# ML estimates for known or invented materials (not calculations)

We ran ML-r²SCAN on a (001)-oriented tetragonal Mo₈B₃ surface (P4, #75) and found that its vacuum work function is 4.6 eV.